Rough figures, taken from calculations and perturbed at random

We ran approximate HSE06 hybrid DFT on La incorporated on the Hf sublattice paired with a Si-on-Hf antisite in zircon-type HfSiO₄ and found that its transition level above valence band (-2/-3) is 5.71 eV. When Al incorporated on the Hf sublattice paired with Ta incorporated on the Hf sublattice in HfZrO₄ [Pc] (an ordered alloy) is calculated with approximate HSE06 hybrid DFT (remark: some electrons of Al_Hf–Ta_Hf(-4) may be the host's own; Al_Hf–Ta_Hf(-4) may not be converged; some electrons of Al_Hf–Ta_Hf(-5) may be the host's own; Al_Hf–Ta_Hf(-5) may not be converged), the transition level above valence band (-4/-5) is 5.17 eV. When vanadium incorporated on the Si sublattice paired with a vacancy on the Si sublattice in 4H-SiC is calculated with approximate HSE06 hybrid DFT (remark: vanadium_Si–v_Si(+1) can rearrange into a lower defect; vanadium_Si–v_Si(0) can rearrange into a lower defect; vanadium_Si–v_Si can rearrange into a lower defect), the transition level above valence band (+1/0) is -0.22 eV. We ran approximate HSE06 hybrid DFT on Te incorporated on the As sublattice paired with H in an interstitial position in CuAu-type InGaAs₂ (an ordered alloy) (remark: the host may rearrange around Te_As–H_i(0)) and found that its transition level below conduction band (+2/0) is 0.44 eV. When B incorporated on the Si sublattice paired with P incorporated on the Si sublattice in α-quartz SiO₂ is calculated with approximate HSE06 hybrid DFT (remark: the host may rearrange around B_Si–P_Si(-2)), the transition level above valence band (0/-2) is 6.56 eV. We ran approximate HSE06 hybrid DFT on F on O's site next to interstitial H in monoclinic ZrO2 [P21/c] and found that its transition level below conduction band (+2/0) is 1.34 eV. When Si incorporated on the B sublattice paired with a vacancy on the B sublattice in hexagonal BN is calculated with approximate HSE06 hybrid DFT (remark: v_B can rearrange into a lower defect), the binding energy (positive if they attract) (Fermi level at mid-gap) is 2.2 eV. We ran approximate HSE06 hybrid DFT on O hopping between interstitial positions in bulk 2H-MoS₂ [P6₃/mmc] (net charge 0) and found that its migration barrier (within the (0 0 1) plane) is 1.79 eV. We ran approximate r2SCAN meta-GGA on Sb hopping between interstitial positions in bixbyite Sc₂O₃ [Ia3̄] (net charge +5) (remark: r2SCAN's barrier changed by +0.54 eV from the smaller supercell to the larger, so it may not be converged in the cell's size) and found that its migration barrier (in all three dimensions) is 3.19 eV. We ran approximate HSE06 hybrid DFT on W on Hf's site next to a vacancy of O in monoclinic HfO2 [P21/c] and found that its transition level above valence band (+3/+2) is 3.17 eV. We ran approximate HSE06 hybrid DFT on O incorporated on the As sublattice paired with Si incorporated on the Ga sublattice in GaAs and found that its binding energy (positive if they attract) (O_As(+1) + Si_Ga(+1) → O_As–Si_Ga(+2)) is 0.21 eV. When vanadium migration by the interstitial mechanism in Ge [Fd-3m] (diamond-cubic, charge +1, unpaired electrons: 4) is calculated with approximate r2SCAN meta-GGA, the migration barrier (in all three dimensions) is 0.65 eV.